# Predictions of a model fitted to DFT for possibly hypothetical materials

Calculations on amorphous Mo35Ta25Si24Zr16 oxynitride with 16% N with ML-r2SCAN with HSE06's shift (remark: a learned potential made the glass; this method failed a lab check) yield a predicted Tauc band gap of 3.68 eV.

With ML-r2SCAN+rVV10 with HSE06 band edges, we obtain for the rhombohedral Al4C3(0001)/SiC(111)B [F-43m] interface an E_v(Al4C3) - E_v(SiC) of -0.01 eV.

Calculations on the mercury bromide HgBr4 [Cmc21] with ML-r2SCAN+rVV10 yield an isotopically pure average lattice thermal conductivity at room temperature (r2SCAN, BTE) of 0.320 W/m·K.

With ML-r²SCAN, we obtain for Nb8In7SiAu48 [P4/mmm] a modulus of elasticity in shear of 25.6 GPa.

Calculations on the (310) facet of lutetium oxide Lu3O5 [C2/m] with ML-r²SCAN yield a surface energy σ of 1.07 J/m^2.

Calculations on the (100) facet of Ni(BiF4)F [C2/c] (from the bulk band edges) with ML-HSE yield an E_vac − E_VBM of 8.35 eV.

With ML-r²SCAN, we obtain for the (0001) facet of intermetallic Zr2Zn16Al [R3m] a vacuum work function of 4.35 eV.

Calculations on the VRh3/AlN(0001) contact with ML-r2SCAN with HSE06 band edges (remark: this method failed a lab check) yield an n-type barrier height of 3.31 eV.

Calculations on the interface between Zr3Mn and a-ZrO2 with ML-r²SCAN (remark: a learned potential made the glass; this method failed a lab check) yield an effective work function of the metal on the dielectric of 3.70 eV.

Calculations on the β-Al1.25In0.25Ga0.5O3–β-Al0.75In0.5Ga0.75O3 heterointerface, coherently strained to (010)-oriented β-In0.5Ga1.5O3 with an ML model of a dielectric-dependent hybrid+SOC (remark: this method failed a lab check) yield an E_v(β-Al1.25In0.25Ga0.5O3) - E_v(β-Al0.75In0.5Ga0.75O3) of -0.12 eV.

With ML-r2SCAN+U, we obtain for the (0001) surface of BaNi3V2O8(OH)2 [R-3m] (from the bulk band edges) an E_vac − E_VBM of 4.90 eV.

Calculations on tetragonal TiGa3(112)/tetragonal WO3(001) with ML-r2SCAN+rVV10 with HSE06 band edges (remark: this method failed a lab check) yield an n-type barrier height of -0.80 eV.

Calculations on the Zr_Y defect in yttrium copper sulfide YCuS2 [Pnma] with ML-r2SCAN with HSE06 band edges (remark: further charges may be stable) yield a (+1/0) level relative to the valence band maximum of 1.89 eV.

With ML-r2SCAN+rVV10 with HSE06 band edges, we obtain for hexagonal C(0001)/InSe(0001) [P-6m2] (remark: this method failed a lab check) an n-type barrier height of 0.01 eV.

Calculations on amorphous SiO2/HfO2 with an oxide layer of 75% Mo and 25% P with ML-r²SCAN (remark: a learned potential made the glass; this method failed a lab check; the HfO2 is largely crystalline) yield a Vth change of -0.292 V.

Calculations on GeRuSiO6 [Fmm2] with ML-r²SCAN yield an electron effective mass of 3.4 m0.

With ML-r2SCAN+rVV10, we obtain for 1L GeSe contacted by TiTe2 a work of adhesion W_adh for rigid separation of 0.33 J/m^2.

With ML-r²SCAN, we obtain for the interface between MgW and a-ZrO2 (remark: a learned potential made the glass; this method failed a lab check) an effective work function of the metal on the dielectric of 3.54 eV.

Calculations on Cr(110) deposited on rock salt-type KBr(001) with ML-r2SCAN+rVV10 with HSE06 band edges yield an n-type barrier height of 1.41 eV.

With ML-r²SCAN, we obtain for LaThCo4 [Pmmm] a predicted energy gap of 0.00 eV.

Calculations on VSi2 on 6H-SiC(000-1) with ML-r2SCAN with HSE06 band edges (remark: this method failed a lab check) yield an n-type barrier height of 1.32 eV.

With ML-r²SCAN, we obtain for Zn7In8BaF40 [P-1] a modulus of elasticity in shear of 33.7 GPa.

Calculations on silicon lanthanum oxynitride glass (Si0.72La0.28O1.029N0.554) with ML-r²SCAN (remark: a learned potential made the glass) yield a predicted band gap including tail states of 3.30 eV.

With ML-HSE, we obtain for Hf2Se3Te [Pmn21] a predicted energy gap of 0.74 eV.